According to ML-HSE06 + SOC, In0.5625Al0.4375As/In0.25Al0.3125Ga0.4375As on InP(001) (remark: this method failed a lab check) has a conduction band offset (In0.25Al0.3125Ga0.4375As relative to In0.5625Al0.4375As) of -0.02 eV.
At the ML-HSE06 + SOC level, the GaAs1−xSbx (x = 0.9375)/ZnS1−xSex (x = 0.625) heterojunction, coherently strained to (001)-oriented AlAs0.6875P0.3125 (remark: this method failed a lab check) shows a conduction band offset (ZnS0.375Se0.625 relative to GaAs0.0625Sb0.9375) of 0.07 eV.
According to ML-HSE06 + SOC, In0.5Al0.5As0.75Sb0.25/In0.1875Al0.8125Sb on GaSb(001) (remark: this method failed a lab check) has a conduction band offset (In0.1875Al0.8125Sb relative to In0.5Al0.5As0.75Sb0.25) of 0.72 eV.
According to ML-HSE06 + SOC, the In0.3125Ga0.6875As0.6875P0.3125/AlxGa1−xSb (x = 0.25) heterojunction, coherently strained to (001)-oriented GaSb (remark: this method failed a lab check) has a conduction band offset (Al0.25Ga0.75Sb relative to In0.3125Ga0.6875As0.6875P0.3125) of 0.91 eV.
According to ML-HSE06 + SOC, the Si1−xGex (x = 0.53125)/Si1−xGex (x = 0.28125) heterojunction, coherently strained to (001)-oriented Si (remark: this method failed a lab check) has a conduction band offset (Si0.71875Ge0.28125 relative to Si0.46875Ge0.53125) of -0.10 eV.
According to ML-HSE06 + SOC, the GaAs1−xSbx (x = 0.4375)/InxGa1−xP (x = 0.1875) heterojunction, coherently strained to (110)-oriented GaAs (remark: this method failed a lab check) has a conduction band offset (In0.1875Ga0.8125P relative to GaAs0.5625Sb0.4375) of 0.18 eV.
At the ML-HSE06 + SOC level, GaAs0.6875Sb0.3125/In0.375Al0.375Ga0.25As on GaAs(001) (remark: this method failed a lab check) shows a conduction band offset (In0.375Al0.375Ga0.25As relative to GaAs0.6875Sb0.3125) of -0.05 eV.
According to ML-HSE06 + SOC, the InAs1−xSbx (x = 0.0625)/Hg0.1875Zn0.6875Cd0.125Se heterojunction, coherently strained to (001)-oriented InP (remark: this method failed a lab check) has a conduction band offset (Hg0.1875Zn0.6875Cd0.125Se relative to InAs0.9375Sb0.0625) of 0.36 eV.
According to ML-HSE06 + SOC, the InxGa1−xSb (x = 0.125)/Al0.875Ga0.125As0.1875Sb0.8125 heterojunction, coherently strained to (110)-oriented InAs (remark: this method failed a lab check) has a conduction band offset (Al0.875Ga0.125As0.1875Sb0.8125 relative to In0.125Ga0.875Sb) of 0.40 eV.
At the ML-HSE06 + SOC level, the In0.4375Al0.5Ga0.0625P/In0.5Al0.5As0.375P0.625 heterojunction, coherently strained to (001)-oriented In0.25Al0.75P (remark: this method failed a lab check) shows a conduction band offset (In0.5Al0.5As0.375P0.625 relative to In0.4375Al0.5Ga0.0625P) of 0.01 eV.
According to ML-HSE06 + SOC, the Si0.53125Ge0.4375Sn0.03125/Si1−xGex (x = 0.15625) heterojunction, coherently strained to (001)-oriented Si0.75Ge0.25 (remark: this method failed a lab check) has a conduction band offset (Si0.84375Ge0.15625 relative to Si0.53125Ge0.4375Sn0.03125) of -0.17 eV.
At the ML-HSE06 + SOC level, the InxAl1−xP (x = 0.875)/GaP1−xSbx (x = 0.5) heterojunction, coherently strained to (001)-oriented In0.1875Al0.8125P (remark: this method failed a lab check) shows a conduction band offset (GaP0.5Sb0.5 relative to In0.875Al0.125P) of 0.14 eV.
At the ML-HSE06 + SOC level, the In0.625Ga0.375As0.3125Sb0.6875/ZnxCd1−xS (x = 0.5625) heterojunction, coherently strained to (001)-oriented GaAs (remark: this method failed a lab check) shows a conduction band offset (Zn0.5625Cd0.4375S relative to In0.625Ga0.375As0.3125Sb0.6875) of 0.16 eV.
According to ML-HSE06 + SOC, GaAs0.8125Sb0.1875/Al0.25Ga0.75As0.625P0.375 on GaAs(001) (remark: this method failed a lab check) has a conduction band offset (Al0.25Ga0.75As0.625P0.375 relative to GaAs0.8125Sb0.1875) of 0.30 eV.
At the ML-HSE06 + SOC level, the InxGa1−xSb (x = 0.5)/In0.875Al0.125As0.625P0.375 heterojunction, coherently strained to (001)-oriented In0.75Al0.25As (remark: this method failed a lab check) shows a conduction band offset (In0.875Al0.125As0.625P0.375 relative to In0.5Ga0.5Sb) of -0.49 eV.
At the ML-HSE06 + SOC level, the In0.375Ga0.625As0.25P0.75/In0.1875Al0.0625Ga0.75P heterojunction, coherently strained to (110)-oriented In0.0625Ga0.9375As (remark: this method failed a lab check) shows a conduction band offset (In0.1875Al0.0625Ga0.75P relative to In0.375Ga0.625As0.25P0.75) of 0.14 eV.
At the ML-HSE06 + SOC level, the Si1−xGex (x = 0.90625)/Si1−xGex (x = 0.875) heterojunction, coherently strained to (001)-oriented Si0.75Ge0.25 (remark: this method failed a lab check) shows a conduction band offset (Si0.125Ge0.875 relative to Si0.09375Ge0.90625) of -0.01 eV.
According to ML-HSE06 + SOC, the GaN/MgxZn1−xO (x = 0.125) heterojunction, coherently strained to (0001)-oriented Al0.8125Ga0.1875N (remark: this method failed a lab check) has a conduction band offset (Mg0.125Zn0.875O relative to GaN) of -0.25 eV.
According to ML-HSE06 + SOC, ZnTe/CdS0.5Se0.5 on ZnTe(001) (remark: this method failed a lab check) has a conduction band offset (CdS0.5Se0.5 relative to ZnTe) of -1.33 eV.
At the ML-HSE06 + SOC level, the Si1−xGex (x = 0.75)/Si1−xGex (x = 0.03125) heterojunction, coherently strained to (001)-oriented Si0.5625Ge0.4375 (remark: this method failed a lab check) shows a conduction band offset (Si0.96875Ge0.03125 relative to Si0.25Ge0.75) of -0.53 eV.
At the ML-HSE06 + SOC level, Al0.25Ga0.75As0.875P0.125/In0.25Al0.0625Ga0.6875P on GaP(001) (remark: this method failed a lab check) shows a conduction band offset (In0.25Al0.0625Ga0.6875P relative to Al0.25Ga0.75As0.875P0.125) of -0.02 eV.
At the ML-HSE06 + SOC level, the Cd0.0625Mg0.9375Se0.9375Te0.0625/InAs heterojunction, coherently strained to (001)-oriented InAs (remark: this method failed a lab check) shows a conduction band offset (InAs relative to Cd0.0625Mg0.9375Se0.9375Te0.0625) of -1.26 eV.
According to ML-HSE06 + SOC, the InAs1−xPx (x = 0.9375)/InAs heterojunction, coherently strained to (110)-oriented InAs0.0625P0.9375 (remark: this method failed a lab check) has a conduction band offset (InAs relative to InAs0.0625P0.9375) of -0.36 eV.
At the ML-HSE06 + SOC level, the Si1−xGex (x = 0.9375)/Si1−xGex (x = 0.78125) heterojunction, coherently strained to (001)-oriented Si0.25Ge0.75 (remark: this method failed a lab check) shows a conduction band offset (Si0.21875Ge0.78125 relative to Si0.0625Ge0.9375) of -0.02 eV.